Estimated by a model fitted to DFT

estimated HSE06 gives substitutional W on the Ga site and Cl at a site normally held by N on neighbouring sites in wurtzite GaN a pair binding energy (Cl_N(0) + W_Ga(+1) → Cl_N–W_Ga(+1)) of 0.94 eV. estimated HSE06 gives Si on As's site next to interstitial N in cubic BAs (space group F-43m) a binding energy (Fermi level at the conduction band's bottom) of -0.35 eV. ML-predicted HSE06 predicts that a complex of Sn replacing a Ge atom and a N atom at an interstitial site in SiGe, ordered as zinc blende (the real alloy is random) has a binding energy (positive if they attract) (Sn_Ge(0) + N_i(-1) → Sn_Ge–N_i(-1)) of 0.08 eV. estimated HSE06 predicts that In on Si's site next to interstitial C in β-Si3N4 (remark: shallow levels aren't counted) has a -2/-3 level relative to the VBM of 4.56 eV. ML-HSE06 predicts that interstitial Si with charge +2 in La2O3 (space group P-3m1) (hexagonal) has a migration barrier of 1.6 eV. ML-estimated HSE06 gives the Ga_O substitutional defect in the first coordination shell of an interstitial Fe atom in rutile TiO2 (space group P42/mnm) (remark: shallow levels aren't counted) a +7/+5 level, VBM-referenced of 1.59 eV. surrogate HSE06 predicts that a single Ti atom replacing In and Se on the P sublattice side by side in zinc-blende InP has a binding energy (positive if they attract) (Fermi level at the conduction band's bottom) of 0.11 eV. ML-HSE06 gives the Ag_In-Ca_In pair in InGaZnO4 (space group P2/m) (an ordered alloy) a binding energy (Fermi level at the valence band's top) of 0.25 eV. surrogate HSE06 hybrid DFT predicts that Cl on O's site next to interstitial vanadium (V, which isn't a vacancy) in beta-Ga2O3 (space group C2/m) (remark: shallow levels aren't counted) has a charge-state transition level (2+/+) under the CBM of 0.68 eV. ML-HSE06 predicts that the nearest-neighbour configuration of Ni occupying one Ge site and Be at a site normally held by Ge in germanium has a binding energy of the pair in charge state 0 of 0.39 eV. ML-estimated HSE06 predicts that a vanadium interstitial paired with an O interstitial in diamond cubic elemental silicon has a binding energy (positive if they attract) (O_i(0) + vanadium_i(0) → O_i–vanadium_i(0)) of 0.66 eV. ML-HSE06 predicts that Fe on Hf's site next to interstitial C in monoclinic HfO2 has a binding energy (positive if they attract) (Fermi level at the host's own trapped hole's level) of 0.11 eV. surrogate HSE06 gives a nearest-neighbor pair of a N atom occupying an O site and substitutional Cd on the Si sublattice in α-quartz SiO2 (remark: shallow levels aren't counted) a -1/-2 ionization level above the VBM of 4.65 eV. surrogate HSE06 predicts that a single As atom replacing O with an interstitial H atom as its nearest neighbour in c-In2O3 (remark: shallow levels aren't counted) has a transition level above valence band (+4/+2) of 1.2 eV. estimated HSE06 gives an extra Li atom between lattice sites and one Ga atom in place of a host Sb atom on neighbouring sites in zinc-blende GaSb a binding energy of the pair in charge state 0 of 0.45 eV. estimated HSE06 predicts that the 1NN complex of Br on the Te sublattice with a single Ca atom replacing Cd in zinc-blende CdTe has a binding energy for E_F pinned at the valence band's top of 0.28 eV. ML-HSE06 predicts that Cd replacing a Si atom next to an O vacancy in HfSiO4 (space group I41/amd) has a binding energy (positive if they attract) (Cd_Si(0) + v_O(+2) → Cd_Si–v_O(+2)) of 1.98 eV. ML-predicted r2SCAN gives vacancy-mediated F_P (V_P partner), q = +3 in GaP (space group F-43m) (zinc-blende) an activation energy for migration of 2.61 eV. ML-estimated r2SCAN gives Nb substituting Be and migrating via a Be vacancy carrying total charge -1 in wurtzite BeO a hopping barrier for long-range diffusion of 2.42 eV. ML-predicted HSE06 gives Be substituting for Cu paired with Hf on the Cu site in cuprite Cu2O a pair binding energy for a Fermi level at the valence band's top of -0.23 eV. ML-HSE06 gives the C_N substitutional defect directly beside substitutional Re on the Al site in wurtzite AlN (space group P63mc) a E_B (neutral) of 3.04 eV. ML-HSE06 predicts that Hf on the In sublattice and Sn at a site normally held by In on neighbouring sites in In0.5Ga0.5As, with In and Ga in alternate (001) planes (the real alloy is mostly random) has a binding energy (positive if they attract) (Hf_In(+1) + Sn_In(+1) → Hf_In–Sn_In(+2)) of -0.27 eV. surrogate HSE06 predicts that the first-neighbour pair formed by the C interstitial and the Cu interstitial in sapphire (Al2O3) (remark: shallow levels aren't counted) has an energy of the +2/+1 transition below the conduction band bottom of 4.87 eV. surrogate HSE06 predicts that interstitially diffusing Hf in the +2 charge state in bixbyite Y2O3 has a migration energy of 2.2 eV. estimated HSE06 predicts that the nearest-neighbour pair of an interstitial Be atom and Cl at a site normally held by C in cubic diamond (C) has a binding energy associated with Cl_C(+1) + Be_i(0) → Cl_C–Be_i(+1) of 2 eV. ML-estimated HSE06 gives the Cd_C-V_C pair, q = +2 in SiC (space group P63mc) (4H) an energy barrier for diffusion (excluding formation) of 4.71 eV. ML-DFT-HSE06 predicts that Se on O's site next to interstitial vanadium (V, which isn't a vacancy) in α-quartz GeO2 (space group P3121) has a binding energy of the complex (> 0 is attractive) for Se(O)⁺ + vanadiumᵢ²⁺ → (Se(O)-vanadiumᵢ)³⁺ of -0.64 eV. ML-predicted r2SCAN predicts that Co_i in the +1 charge state in ZnSe (zinc-blende) has a kinetic barrier to long-range diffusion of 0.46 eV. ML-estimated HSE06 gives S in place of one As atom beside C substituting for Ga in zinc-blende GaAs a binding energy of the 0 complex of 1.11 eV. ML-predicted HSE06 gives Mg on Zn's site next to N on O's site in wurtzite ZnO a pair binding energy for a Fermi level at mid-gap of 0.01 eV. ML-estimated HSE06 predicts that substitutional Sn on the Zn sublattice paired with a missing Zn atom in zinc-blende ZnS (space group F-43m) has a binding energy (positive if they attract) (between neutral defects) of 4 eV. ML-predicted HSE06 gives a vacancy of O next to interstitial Cu in monoclinic ZrO2 an association energy for v_O(+2) + Cu_i(+1) → v_O–Cu_i(+3) of 0.26 eV.